Estimates for ideal, clean interfaces

1. Pm-3m RuAl(110) on C2/m Ni3Sn4(100): ML-r²SCAN+rVV10 work of separation 3.2 J/m²
2. B2 TiRe(100) deposited on tetragonal Ba₂CaWO₆(001): ML-r²SCAN+rVV10 (remark: this method failed a lab check: work of separation) work of separation 3 J/m²
3. C15 HfMo₂(100) deposited on orthorhombic Ni₂Ge(100): ML-r²SCAN+rVV10 work of separation 4.4 J/m²
4. cubic ZnS(110) deposited on cubic SrZrO₃(100): ML-r²SCAN+rVV10 work of separation 0.8 J/m²
5. rhombohedral BiFeO₃(112̄0) deposited on cubic CdTe(110): ML-r²SCAN+rVV10 work of separation 0.6 J/m²
6. Fm-3m Pt(111) on Ima2 Ca2Ga2O5(010): ML-r²SCAN+rVV10 (remark: this method failed a lab check: work of separation) work of separation 1.6 J/m²
7. cubic LaZn(111) deposited on orthorhombic NdGaO₃(110): ML-r²SCAN+rVV10 (remark: this method failed a lab check: work of separation) work of separation 2.2 J/m²
8. cubic ScF₃(110) deposited on CaFe2O4-type SrY₂O₄(001): ML-r²SCAN+rVV10 work of separation 1.7 J/m²
9. tetragonal Sn(100) deposited on hexagonal Zr₅Al₃C(101̄0): ML-r²SCAN+rVV10 work of separation 2.2 J/m²
10. hexagonal Ni₃N(0001) deposited on tetragonal MnIr(110): ML-r²SCAN+rVV10 work of separation 4.6 J/m²
11. K(110) on LiYF4(101) (scheelite structure): ML-r²SCAN+rVV10 (remark: this method failed a lab check: a work of adhesion's change between two substrates) work of separation 0.4 J/m²
12. 1T-PdTe₂(0001) deposited on tetragonal NbAs(001): ML-r²SCAN+rVV10 work of separation 2.7 J/m²
13. Pm-3m TbHg(111) on R-3m RbLaO2(10-14): ML-r²SCAN+rVV10 (remark: this method failed a lab check: work of separation) work of separation 1 J/m²
14. rock-salt LaBi(100) deposited on cubic ThN(100): ML-r²SCAN+rVV10 work of separation 1.2 J/m²
15. cubic Fe(110) deposited on TiSi₂(010) (Cmcm): ML-r²SCAN+rVV10 work of separation 4.4 J/m²
16. C15 HfMo₂(110) deposited on rhombohedral Bi₄Se₃(0001): ML-r²SCAN+rVV10 work of separation 3.1 J/m²
17. rhombohedral Ge₄As₂Te₇(0001) deposited on cubic Cs₂TeCl₆(111): ML-r²SCAN+rVV10 work of separation 0.2 J/m²
18. tetragonal Zr₂Ni(101) deposited on hexagonal Re(0001): ML-r²SCAN+rVV10 work of separation 4.3 J/m²
19. tetragonal NbPd₃(112) deposited on fluorite-type PrH₂(110): ML-r²SCAN+rVV10 work of separation 2.3 J/m²
20. Zr(0001) on a ZrO₂(110) (polar orthorhombic hafnia type) substrate: ML-r²SCAN+rVV10 (remark: this method failed a lab check: a work of adhesion's change between two substrates) work of separation 2.5 J/m²
21. cubic HfN(100) deposited on fcc Rh(111): ML-r²SCAN+rVV10 work of separation 4 J/m²
22. β′-TaRu(110) deposited on CsCl-type PrHg(110): ML-r²SCAN+rVV10 work of separation 2.8 J/m²
23. tetragonal TaAs(001) deposited on D03 Fe₃Al(100): ML-r²SCAN+rVV10 work of separation 5 J/m²
24. TaN(112̄0) (P6̄2m) deposited on cubic CsPbBr₃(100): ML-r²SCAN+rVV10 (remark: this method failed a lab check: work of separation) work of separation 0.5 J/m²
25. cubic YZn(100) deposited on tetragonal PtS(101): ML-r²SCAN+rVV10 (remark: this method failed a lab check: work of separation) work of separation 3.6 J/m²
26. C15 HfMo₂(111) deposited on cubic Na₂S(111): ML-r²SCAN+rVV10 (remark: this method failed a lab check: work of separation) work of separation 1.2 J/m²
27. cubic YH₂(111) deposited on orthorhombic Y₄C₅(010): ML-r²SCAN+rVV10 work of separation 2.5 J/m²
28. orthorhombic CaSO₄(010) deposited on ferroelectric orthorhombic HfO₂(100): ML-r²SCAN+rVV10 work of separation 0.9 J/m²
29. fcc Rh(111) deposited on β-PbF₂(111): ML-r²SCAN+rVV10 (remark: this method failed a lab check: work of separation) work of separation 0.8 J/m²
30. rhombohedral Zr₃O(101̄1) deposited on bcc Mo(110): ML-r²SCAN+rVV10 work of separation 3.6 J/m²
31. Pbam Ru5Si3(110) on Fm-3m Co2FeAl(110): ML-r²SCAN+rVV10 work of separation 4.6 J/m²
32. cubic CdF₂(110) deposited on orthorhombic Ge₂ON₂(110): ML-r²SCAN+rVV10 work of separation 1.4 J/m²